Values estimated by a neural network

ML-r2SCAN gives the BeTe(001)/Fe3Si interface an interface energy per unit area of 2.27 J/m².
ML-r2SCAN gives the AlGaN2(000-1)/PtAl2 interface an interface energy per unit area of 1.24 J/m².
ML-r2SCAN predicts that the β-Ga2O3(010)/RhGe interface has an interface energy per unit area of 1.77 J/m².
ML-r2SCAN predicts that the α-Ga2O3(0001)/VCoSi interface has an interface energy per unit area of 0.62 J/m².
ML-r2SCAN predicts that the BP(001)/Pt3Pb interface has an interface energy per unit area of 0.01 J/m².
ML-r2SCAN gives the GaSb(001)/LaB6 interface an interface energy per unit area of 1.09 J/m².
ML-r2SCAN gives the ZnS(001)/NbGa3 interface an interface energy per unit area of 1.00 J/m².
ML-r2SCAN gives the InAlAs2(001)/ScAu interface an interface energy per unit area of -0.02 J/m².